Sr₂EuO₂F₂ in I4/mmm, tetragonal
functional: ML-DFT (r2SCAN)
hole mass: 13.5 m_e

RbDy(CO₃)₂ in C2/c, monoclinic
functional: ML-DFT (r2SCAN)
hole mass: 3.9 m_e